# Neural-network predictions for materials that may not exist

formula	space group	system	theory	remark	result
amorphous Sn53In34B13 oxide	-	-	ML-r²SCAN+rVV10	a learned potential made the glass	E_form -1.84 eV/atom
LaI2Cl	Cmc21	(010) surface	ML-r²SCAN+rVV10	-	surface energy γ 0.11 J m⁻²
CaTi2Te5(001) surface	P21/m, #11	-	ML-r²SCAN+rVV10	-	work function 4.55 eV
Mg3Zn4Cd4As10	P1	-	ML-DFT-r2SCAN	-	bulk modulus B 59 GPa
Hf2Te3	I-4m2	-	ML-r²SCAN+D4	-	bulk modulus B 54 GPa
Zn(0001)/MoO2(100) (tugarinovite structure) interface	-	-	ML-r²SCAN+rVV10	this method failed a lab check	interfacial cleavage energy 0.87 J m⁻²
In0.25Ga0.75As0.3125P0.6875–Al0.8125Ga0.1875As0.4375Sb0.5625 heterointerface, coherently strained to (001)-oriented GaAs	-	-	ML-HSE06 + spin-orbit coupling	this method failed a lab check	valence band offset of In0.25Ga0.75As0.3125P0.6875 with respect to Al0.8125Ga0.1875As0.4375Sb0.5625 -0.65 eV
amorphous La0.66Si0.34O1.67	-	-	ML-r²SCAN with HSE06's shift	a learned potential made the glass; this method failed a lab check	predicted optical gap E_opt from Tauc extrapolation 5.74 eV
amorphous Zn70Ca19Ni11 oxide	-	-	ML-r²SCAN+rVV10	a learned potential made the glass	gravimetric density 4.96 g/cm^3
TaPd3/CdS(0001) Schottky junction	-	-	ML-r²SCAN with HSE06 band edges	this method failed a lab check	n-SBH 0.13 eV
BaCd3Te4	P-43m, #215	migration of the barium interstitial, ion charge: 2, path: the easiest	ML-r²SCAN+rVV10 on a learned potential's paths	-	migration energy 0.61 eV
barium metagermanate (BaGeO3)	C2/c, #15	strontium substitutional on barium, in the growth that favours it most	ML-r²SCAN with HSE06 band edges	further charges may be stable	defect formation energy E^f for a mid-gap Fermi level 0.09 eV
amorphous Zn0.49Ge0.23W0.21Si0.07O1.72	-	-	ML-r²SCAN with HSE06's shift	a learned potential made the glass; this method failed a lab check	predicted optical gap E_opt from Tauc extrapolation 4.20 eV
Si1−xGex (x = 0.28125)–AlxGa1−xAs (x = 0.4375) heterointerface, coherently strained to (001)-oriented Al0.25Ga0.75As	-	-	ML-HSE06 + spin-orbit coupling	this method failed a lab check	valence band offset of Si0.71875Ge0.28125 with respect to Al0.4375Ga0.5625As 0.32 eV
Ba24Sr11ZnO36(100) surface	Pm, #6	-	ML-DFT-r2SCAN	-	surface energy γ 0.45 J m⁻²
amorphous As38Ge5S40Se5Si12	-	-	an ML model of a learned potential	-	specific mass 3.00 g/cm^3
ScUSe3(100) surface	F-43m, #216	-	ML-RPBE	-	ΔE_O (RPBE) -1.01 eV
monolayer SnSe/Ta2Se interface	-	-	ML-r²SCAN+rVV10	-	unrelaxed separation energy per unit area 0.38 J m⁻²
amorphous Ta57Ir21Nb22 oxide	-	-	ML-r²SCAN+rVV10	a learned potential made the glass	E_form -2.75 eV/atom
amorphous Si24N67H9 at 2.571 g/cm³	-	-	ML-DFT-r2SCAN	a learned potential made the glass	dielectric constant κ (static) 6.24
TbYb2In3Si3O15	P21/c, #14	-	ML-DFT-r2SCAN	-	clamped-ion dielectric permittivity ε(∞) 3.56
AgGa2AsSe2	I-4m2, #119	hydrogen interstitial	ML-DFT-HSE06	further charges may be stable	charge-state transition level (+1/0) referenced to the VBM 0.91 eV
Tl2CuZnF6	P21/c	-	ML-DFT-r2SCAN	-	mh* 3.19 m_0
NaYCoF6	P-31c, #163	-	ML-DFT-HSE06	-	predicted E_gap 5.29 eV